Estimated by a model fitted to DFT

| Crystal | Space group | System | Functional | Remark | Result |
|---|---|---|---|---|---|
| α-Al2O3 | - | nearest-neighbour pair of the Sn-on-Al substitution and Be at an interstitial site | estimated HSE06 | - | binding energy (positive if they attract) (Sn_Al(-1) + Be_i(+2) → Sn_Al–Be_i(+1)) 2.21 eV |
| o-HfO2 | Pca21 | single C atom replacing O and one Cu atom in an interstitial position on neighbouring sites | surrogate HSE06 | shallow levels aren't counted | (+1/0) level measured from the valence band maximum 2.79 eV |